Surrogate-model predictions

Formula & Method & Remark & Result \\
\hline
P-3m1 Ta2C (10-10) covered by P63/mmc Be (0001) & ML-estimated r2SCAN+rVV10 & - & work of separation (WoS) 4.52 J/m² \\
P21/m HfSe3 (001) covered by Cmce BaB2Se6 (001) & ML-estimated r2SCAN+rVV10 & - & work of separation (WoS) 0.27 J/m² \\
Fm-3m CaSe (100) covered by R-3m PtCoO2 (01-12) & ML-estimated r2SCAN+rVV10 & this method failed a lab check: work of separation & work of separation (WoS) 0.9 J/m² \\
Fd-3m YRh2 (100) covered by P6/mmm YCo5 (10-10) & ML-estimated r2SCAN+rVV10 & - & work of separation (WoS) 3.73 J/m² \\
Pm-3m CsCl (100) covered by Fd-3m Fe3O4 (100) & ML-estimated r2SCAN+rVV10 & this method failed a lab check: work of separation & work of separation (WoS) 0.67 J/m² \\
Im-3m Mo (100) covered by Cmcm CrB (010) & ML-estimated r2SCAN+rVV10 & - & work of separation (WoS) 5.51 J/m² \\
Pnma SrZrO3 (010) covered by P63mc InN (10-10) & ML-estimated r2SCAN+rVV10 & - & work of separation (WoS) 1.3 J/m² \\
P63/m PrBr3 (10-11) covered by Pm-3m CoGa (110) & ML-estimated r2SCAN+rVV10 & this method failed a lab check: work of separation & work of separation (WoS) 0.35 J/m² \\
Pm-3m MgAu (110) covered by Fd-3m YIr2 (111) & ML-estimated r2SCAN+rVV10 & - & work of separation (WoS) 2.81 J/m² \\
I4/mcm W5Si3 (110) covered by R-3m LiPb (11-20) & ML-estimated r2SCAN+rVV10 & - & work of separation (WoS) 2.07 J/m² \\
F-43m AlAs (110) covered by Fm-3m Pt (100) & ML-estimated r2SCAN+rVV10 & this method failed a lab check: work of separation & work of separation (WoS) 3.44 J/m² \\
Pa-3 PdAs2(100) on P-3m1 MgCl2(0001) & ML-estimated r2SCAN+rVV10 & this method failed a lab check: work of separation & work of separation (WoS) 0.22 J/m² \\
Pnma SrIn2O4(100) on P63/mmc WSe2(0001) & ML-estimated r2SCAN+rVV10 & - & work of separation (WoS) 0.43 J/m² \\
R-3m As (0001) covered by Fm-3m Ir (100) & ML-estimated r2SCAN+rVV10 & - & work of separation (WoS) 2.77 J/m² \\
interface between Sc (0001) and TiAl-terminated antiperovskite-type Ti3AlN (001) & ML-estimated r2SCAN+rVV10 & this method has passed no lab check, and failed one on pairs that react & interfacial cleavage energy 3.03 J/m² \\
Pm-3m YAg(110) on I41/amd TiO2(112) & ML-estimated r2SCAN+rVV10 & this method failed a lab check: work of separation & work of separation (WoS) 1.95 J/m² \\
I4/mmm WSi2 (001) covered by I4/mmm ZrAl3 (001) & ML-estimated r2SCAN+rVV10 & - & work of separation (WoS) 3.06 J/m² \\
P-6m2 MoP (0001) covered by I41md NbAs (001) & ML-estimated r2SCAN+rVV10 & - & work of separation (WoS) 5.02 J/m² \\
P4/mmm BaNb4O6 (001) covered by Fm-3m Pt (111) & ML-estimated r2SCAN+rVV10 & - & work of separation (WoS) 2.16 J/m² \\
I-42m Cu2CdSnTe4(001) on I4/mmm Sr2TiO4(001) & ML-estimated r2SCAN+rVV10 & - & work of separation (WoS) 0.53 J/m² \\
Pnma Pt3Ge2(100) on Fddd TiGe2(111) & ML-estimated r2SCAN+rVV10 & - & work of separation (WoS) 2.98 J/m² \\
Fd-3m ZrW2 (111) covered by Pm-3m MgAu (110) & ML-estimated r2SCAN+rVV10 & - & work of separation (WoS) 3.32 J/m² \\
I41/a CaZnF4 (001) covered by Cm AlGa3N4 (010) [wurtzite (11-20)] & ML-estimated r2SCAN+rVV10 & - & work of separation (WoS) 2.14 J/m² \\
Hf(0001) on CaO(001) (rock salt structure) & ML-estimated r2SCAN+rVV10 & this method failed a lab check: a work of adhesion's change between two substrates & interfacial cleavage energy 1.03 J/m² \\